At the ML-HSE06 + SOC level, an AlSb₀.₅As₀.₅/In₀.₃₁₂₅Ga₀.₆₈₇₅As₀.₃₁₂₅Sb₀.₆₈₇₅ heterostructure on a (001) InP substrate (remark: this method failed a lab check) shows a conduction band offset E_c(In₀.₃₁₂₅Ga₀.₆₈₇₅As₀.₃₁₂₅Sb₀.₆₈₇₅) − E_c(AlAs₀.₅Sb₀.₅) of -0.4 eV.
According to ML-HSE06 + SOC, an In₀.₃₇₅Ga₀.₆₂₅As₀.₄₃₇₅P₀.₅₆₂₅/InP heterostructure on a (110) In₀.₁₂₅Ga₀.₈₇₅P substrate (remark: this method failed a lab check) has a conduction band offset E_c(InP) − E_c(In₀.₃₇₅Ga₀.₆₂₅As₀.₄₃₇₅P₀.₅₆₂₅) of -0.3 eV.
At the ML-HSE06 + SOC level, a Ga₀.₄₃₇₅In₀.₅₆₂₅P/AlP heterostructure on a (001) GaAs substrate (remark: this method failed a lab check) shows a conduction band offset E_c(AlP) − E_c(In₀.₅₆₂₅Ga₀.₄₃₇₅P) of -0.4 eV.
At the ML-HSE06 + SOC level, a GaSb₀.₈₁₂₅P₀.₁₈₇₅/In₀.₁₈₇₅Ga₀.₈₁₂₅P₀.₁₂₅Sb₀.₈₇₅ heterostructure on a (001) AlAs₀.₁₂₅Sb₀.₈₇₅ substrate (remark: this method failed a lab check) shows a conduction band offset E_c(In₀.₁₈₇₅Ga₀.₈₁₂₅P₀.₁₂₅Sb₀.₈₇₅) − E_c(GaP₀.₁₈₇₅Sb₀.₈₁₂₅) of 0.0 eV.
According to ML-HSE06 + SOC, a Si₀.₂₈₁₂₅Ge₀.₆₂₅Sn₀.₀₉₃₇₅/Ge₀.₁₂₅Si₀.₈₇₅ heterostructure on a (001) Si substrate (remark: this method failed a lab check) has a conduction band offset E_c(Si₀.₈₇₅Ge₀.₁₂₅) − E_c(Si₀.₂₈₁₂₅Ge₀.₆₂₅Sn₀.₀₉₃₇₅) of -0.1 eV.
At the ML-HSE06 + SOC level, a Ga₀.₈₁₂₅In₀.₁₈₇₅As/Ga₀.₆₈₇₅In₀.₃₁₂₅P heterostructure on a (001) InP substrate (remark: this method failed a lab check) shows a conduction band offset E_c(In₀.₃₁₂₅Ga₀.₆₈₇₅P) − E_c(In₀.₁₈₇₅Ga₀.₈₁₂₅As) of 0.4 eV.
According to ML-HSE06 + SOC, an In₀.₈₁₂₅Ga₀.₁₈₇₅As₀.₆₈₇₅P₀.₃₁₂₅/AlAs heterostructure on a (001) In₀.₅Ga₀.₅P substrate (remark: this method failed a lab check) has a conduction band offset E_c(AlAs) − E_c(In₀.₈₁₂₅Ga₀.₁₈₇₅As₀.₆₈₇₅P₀.₃₁₂₅) of 0.5 eV.
At the ML-HSE06 + SOC level, In0.8125Al0.1875As0.8125Sb0.1875/In0.3125Al0.6875As0.5625Sb0.4375 on AlAs0.25Sb0.75(001) (remark: this method failed a lab check) shows a conduction band offset E_c(In₀.₃₁₂₅Al₀.₆₈₇₅As₀.₅₆₂₅Sb₀.₄₃₇₅) − E_c(In₀.₈₁₂₅Al₀.₁₈₇₅As₀.₈₁₂₅Sb₀.₁₈₇₅) of 0.8 eV.
According to ML-HSE06 + SOC, an AlP₀.₅₆₂₅As₀.₄₃₇₅/Ge₀.₆₂₅Si₀.₃₇₅ heterostructure on a (110) GaAs substrate (remark: this method failed a lab check) has a conduction band offset E_c(Si₀.₃₇₅Ge₀.₆₂₅) − E_c(AlAs₀.₄₃₇₅P₀.₅₆₂₅) of 0.1 eV.
At the ML-HSE06 + SOC level, an In₀.₁₂₅Al₀.₈₇₅As₀.₂₅Sb₀.₇₅/Al₀.₁₈₇₅Ga₀.₈₁₂₅P₀.₀₆₂₅Sb₀.₉₃₇₅ heterostructure on a (001) InAs substrate (remark: this method failed a lab check) shows a conduction band offset E_c(Al₀.₁₈₇₅Ga₀.₈₁₂₅P₀.₀₆₂₅Sb₀.₉₃₇₅) − E_c(In₀.₁₂₅Al₀.₈₇₅As₀.₂₅Sb₀.₇₅) of -0.3 eV.
At the ML-HSE06 + SOC level, In0.1875Ga0.8125P/Si0.875Sn0.125 on GaAs(110) (remark: this method failed a lab check) shows a conduction band offset E_c(Si₀.₈₇₅Sn₀.₁₂₅) − E_c(In₀.₁₈₇₅Ga₀.₈₁₂₅P) of -0.5 eV.
According to ML-HSE06 + SOC, a ZnTe₀.₈₇₅S₀.₁₂₅/Al₀.₅₆₂₅In₀.₄₃₇₅As heterostructure on a (001) InP substrate (remark: this method failed a lab check) has a conduction band offset E_c(In₀.₄₃₇₅Al₀.₅₆₂₅As) − E_c(ZnS₀.₁₂₅Te₀.₈₇₅) of -0.6 eV.
At the ML-HSE06 + SOC level, an Al₀.₇₅In₀.₂₅P/GaAs heterostructure on a (110) GaAs substrate (remark: this method failed a lab check) shows a conduction band offset E_c(GaAs) − E_c(In₀.₂₅Al₀.₇₅P) of 0.0 eV.
According to ML-HSE06 + SOC, an AlSb₀.₂₅As₀.₇₅/Mg₀.₆₂₅Cd₀.₃₇₅S heterostructure on a (001) InP substrate (remark: this method failed a lab check) has a conduction band offset E_c(Cd₀.₃₇₅Mg₀.₆₂₅S) − E_c(AlAs₀.₇₅Sb₀.₂₅) of -0.3 eV.
At the ML-HSE06 + SOC level, a Hg₀.₆₈₇₅Cd₀.₀₆₂₅Mg₀.₂₅S₀.₆₈₇₅Te₀.₃₁₂₅/ZnTe heterostructure on a (110) ZnTe substrate (remark: this method failed a lab check) shows a conduction band offset E_c(ZnTe) − E_c(Hg₀.₆₈₇₅Cd₀.₀₆₂₅Mg₀.₂₅S₀.₆₈₇₅Te₀.₃₁₂₅) of 1.7 eV.
According to ML-HSE06 + SOC, a Ga₀.₆₂₅In₀.₃₇₅As/ZnTe₀.₆₈₇₅Se₀.₃₁₂₅ heterostructure on a (001) In₀.₅Ga₀.₅P substrate (remark: this method failed a lab check) has a conduction band offset E_c(ZnSe₀.₃₁₂₅Te₀.₆₈₇₅) − E_c(In₀.₃₇₅Ga₀.₆₂₅As) of 0.9 eV.
According to ML-HSE06 + SOC, an In₀.₁₈₇₅Ga₀.₈₁₂₅As₀.₇₅Sb₀.₂₅/Al₀.₃₇₅In₀.₆₂₅As heterostructure on a (001) GaAs substrate (remark: this method failed a lab check) has a conduction band offset E_c(In₀.₆₂₅Al₀.₃₇₅As) − E_c(In₀.₁₈₇₅Ga₀.₈₁₂₅As₀.₇₅Sb₀.₂₅) of 0.1 eV.
At the ML-HSE06 + SOC level, a Cd₀.₄₃₇₅Mg₀.₅₆₂₅S₀.₈₁₂₅Te₀.₁₈₇₅/Hg₀.₁₂₅Cd₀.₈₁₂₅Mg₀.₀₆₂₅S₀.₄₃₇₅Se₀.₅₆₂₅ heterostructure on a (110) InP substrate (remark: this method failed a lab check) shows a conduction band offset E_c(Hg₀.₁₂₅Cd₀.₈₁₂₅Mg₀.₀₆₂₅S₀.₄₃₇₅Se₀.₅₆₂₅) − E_c(Cd₀.₄₃₇₅Mg₀.₅₆₂₅S₀.₈₁₂₅Te₀.₁₈₇₅) of -0.7 eV.
According to ML-HSE06 + SOC, a GaAs/Si heterostructure on a (001) Si₀.₈₇₅Sn₀.₁₂₅ substrate (remark: this method failed a lab check) has a conduction band offset E_c(Si) − E_c(GaAs) of -0.6 eV.
According to ML-HSE06 + SOC, an Al₀.₈₁₂₅In₀.₁₈₇₅N/Ga₀.₇₅Al₀.₂₅N heterostructure on a (101̄0) In₀.₁₈₇₅Ga₀.₈₁₂₅N substrate (remark: this method failed a lab check) has a conduction band offset E_c(Al₀.₂₅Ga₀.₇₅N) − E_c(In₀.₁₈₇₅Al₀.₈₁₂₅N) of -0.1 eV.
According to ML-HSE06 + SOC, an Al₀.₆₈₇₅In₀.₃₁₂₅N/Al₀.₈₁₂₅In₀.₁₈₇₅N heterostructure on a (0001) In₀.₀₆₂₅Ga₀.₉₃₇₅N substrate (remark: this method failed a lab check) has a conduction band offset E_c(In₀.₁₈₇₅Al₀.₈₁₂₅N) − E_c(In₀.₃₁₂₅Al₀.₆₈₇₅N) of 0.5 eV.
According to ML-HSE06 + SOC, a Ga₀.₀₆₂₅In₀.₉₃₇₅As/In₀.₅₆₂₅Al₀.₁₂₅Ga₀.₃₁₂₅As₀.₅Sb₀.₅ heterostructure on a (110) GaP substrate (remark: this method failed a lab check) has a conduction band offset E_c(In₀.₅₆₂₅Al₀.₁₂₅Ga₀.₃₁₂₅As₀.₅Sb₀.₅) − E_c(In₀.₉₃₇₅Ga₀.₀₆₂₅As) of 0.3 eV.
According to ML-HSE06 + SOC, AlSb/In0.8125Ga0.1875As0.375P0.625 on InAs(001) (remark: this method failed a lab check) has a conduction band offset E_c(In₀.₈₁₂₅Ga₀.₁₈₇₅As₀.₃₇₅P₀.₆₂₅) − E_c(AlSb) of -1.1 eV.
At the ML-HSE06 + SOC level, GaAs0.4375P0.5625/GaAs0.625P0.375 on InAs(001) (remark: this method failed a lab check) shows a conduction band offset E_c(GaAs₀.₆₂₅P₀.₃₇₅) − E_c(GaAs₀.₄₃₇₅P₀.₅₆₂₅) of 0.0 eV.